| crystal | space group | case | theory | remark | (+/0) CTL above the VBM [eV] |
|---|---|---|---|---|---|
| weberite Ca$_2$Sb$_2$O$_7$ | - | hydrogen interstitial (H$_\text{i}$) | ML-HSE06 | further charges may be stable | 3.70 |
| rhombohedral Al$_2$Bi$_2$Ba$_3$O$_3$ | R32, rhombohedral | terbium-on-barium substitution (Tb$_\text{Ba}$) | ML-HSE06 | further charges may be stable; 4f levels left out | 1.73 |